Estimated by a model fitted to DFT

ML-r²SCAN+rVV10 predicts that the GaSe(0001) (P-6m2)/cubic BaO(100) interface has an ideal work of separation (W_sep) of 0.3 J/m². ML-r²SCAN+rVV10 predicts that Zn(0001) bonded to polar orthorhombic hafnia-structured HfO2(210) (remark: this method failed a lab check: a work of adhesion's change between two substrates) has a separation work of 0.83 J/m². ML-r²SCAN+rVV10 predicts that the tetragonal ZrSiSe(001)/orthorhombic BiInO3(110) interface (remark: this method failed a lab check: work of separation) has an ideal work of separation (W_sep) of 0.33 J/m². ML-r²SCAN+rVV10 predicts that the cubic CuI(110)/rhombohedral CaCN2(01-12) interface has an ideal work of separation (W_sep) of 0.33 J/m².